Estimates, from a fitted model

# ML-estimated band gap [electronvolts]; ML-estimated Young's modulus [gigapascals]; ML-estimated melting point [K]
Ba0.51Mn0.49GeO2: 2.2 76 1263
Cs2SnBr3Cl3: 3.5 14 773
NiO0.93F0.07: 3.8 220 2094
Sn0.06Pb0.94S: 0.44 72 1271
Hg0.82Zn0.18Te: 0.14 41 955
Sm2HgSe4: 1.4 55 1550
GdLa(SbO4)2: 4.0 140 1945
Tl6Ca(TeO5)2: 2.6 55 1075
B0.25H8C16I2N1.75O2: 1.6 15 631
K3La0.98Ce0.02P2O8: 7.6 75 1538
Sb1.96Cu0.04S3 [Pnma]: 1.6 38 816
MgSiSb2: 1.4 57 955
ZnCrO4: 2.3 100 1098
BaMg3(SiO3)4: 7.3 150 1654
Ge0.6Pb0.4Se: 0.8 40 892
Fe0.15In0.85WClO3: 2.0 70 1266